Machine-learning estimates, not calculations

formula, symmetry, case, method, migration barrier [eV]
GaAs, F-43m, "Pd migration by the interstitial mechanism, zinc-blende, charge +1", ML-predicted r2SCAN, 0.26
zirconium dioxide (ZrO2), No. 137, "interstitial carbon diffusion, tetragonal, charge state +4", estimated r2SCAN, 1.39
BAs, F-43m, "Mn migration by the interstitial mechanism, zinc-blende, charge +1", estimated r2SCAN, 1.89
zinc telluride (ZnTe), No. 216, "interstitial tin diffusion, zinc-blende, charge state 0", ML-estimated r2SCAN, 0.72
tin monoxide (SnO), No. 129, "interstitial indium diffusion, tetragonal, charge state +1", surrogate r2SCAN, 0.81
TaN, P-6m2, "vanadium migration by the vacancy mechanism, WC-type, on N's site, paired with a vacancy of N", ML-predicted r2SCAN, 4.77
gallium antimonide (GaSb), No. 216, "interstitial carbon diffusion, zinc-blende, charge state -2", ML-r2SCAN, 0.79
SiGe, F-43m, "Nb migration by the interstitial mechanism, ordered zinc-blende, charge 0", surrogate HSE06, 2.1
indium(III) oxide (In2O3), No. 206, "interstitial platinum diffusion, bixbyite, charge state +4", ML-predicted r2SCAN, 1.79
GeO2, P42/mnm, "Fe migration by the interstitial mechanism, rutile, charge +2", ML-r2SCAN, 0.62
aluminum arsenide (AlAs), No. 216, "aluminum-vacancy-assisted migration of aluminum-site lutetium, zinc-blende, charge state -3", ML-predicted HSE06, 2.17
calcium fluoride (CaF2), No. 225, "interstitial arsenic diffusion, fluorite-type, charge state -1", surrogate HSE06, 0.71
BN, F-43m, "I migration by the interstitial mechanism, zinc-blende, charge +1", ML-estimated HSE06, 1.92
tantalum (Ta), No. 229, "tantalum-vacancy-assisted migration of tantalum-site boron, bcc", ML-r2SCAN, 1.21
SnO2, P42/mnm, "Be migration by the vacancy mechanism, rutile, on Sn's site, paired with a vacancy of Sn, charge -6", ML-predicted r2SCAN, 1.74
silicon carbide (SiC), No. 186, "carbon-vacancy-assisted migration of carbon-site sulfur, 4H, charge state -1", ML-predicted HSE06, 3.72
ZnO, P63mc, "Ru migration by the interstitial mechanism, wurtzite, charge +4", ML-r2SCAN, 1.57
Sc2O3, Ia-3, "W migration by the interstitial mechanism, bixbyite, charge +6", ML-estimated r2SCAN, 2.82
silica (SiO2), No. 154, "interstitial antimony diffusion, α-quartz, charge state +5", estimated HSE06, 1.48
lanthana (La2O3), No. 164, "interstitial silicon diffusion, hexagonal, charge state +2", estimated r2SCAN, 1.54
yttria (Y2O3), No. 206, "interstitial sulfur diffusion, bixbyite, charge state 0", ML-r2SCAN, 1.21
zinc selenide (ZnSe), No. 216, "interstitial molybdenum diffusion, zinc-blende, charge state 0", surrogate r2SCAN, 0.88
TiO2, P42/mnm, "F migration by the vacancy mechanism, rutile, on O's site, paired with a vacancy of O, charge +3", ML-predicted r2SCAN, 1.04
LaAlO3, R-3c, "Si migration by the interstitial mechanism, rhombohedral, charge +2", surrogate r2SCAN, 1.9
gallium phosphide (GaP), No. 216, "interstitial silver diffusion, zinc-blende, charge state +2", ML-predicted HSE06, 0.72
germanium (Ge), No. 227, "germanium-vacancy-assisted migration of germanium-site hafnium, diamond-cubic, charge state -1", ML-estimated r2SCAN, 1.52
tantalum carbide (TaC), No. 225, "tantalum-vacancy-assisted migration of tantalum-site platinum, rock-salt", ML-r2SCAN, 4.6
rhodium metal (Rh), No. 225, "rhodium-vacancy-assisted migration of rhodium-site phosphorus, fcc", ML-predicted r2SCAN, 1.13
C, Fd-3m, "Nb migration by the vacancy mechanism, diamond-cubic, on C's site, paired with a vacancy of C, charge +2", estimated r2SCAN, 9.13
cobalt (Co), No. 194, "cobalt-vacancy-assisted migration of cobalt-site sodium, hcp", ML-r2SCAN, 1.19
beryllium oxide (BeO), No. 186, "oxygen-vacancy-assisted migration of oxygen-site tellurium, wurtzite, charge state +2", ML-estimated r2SCAN, 4.12
iridium (Ir), No. 225, "iridium-vacancy-assisted migration of iridium-site lanthanum, fcc", estimated r2SCAN, 2.85